Properties predicted by machine learning.

crystal, space group, theory, elastic stiffness C66 [GPa]
Ba2SrYSeS3, "Pm, no. 6", ML-r2SCAN+rVV10, 35.0
CaNa2RhF8, "Cm, no. 8", ML-DFT (r2SCAN), 19.5